Estimates, from a fitted model

Does anyone have the ML-estimated band-gap energy of Rb2TiCu2S3.92Se0.08 (P42/mcm, No. 132) handy?
It's 2.35 eV.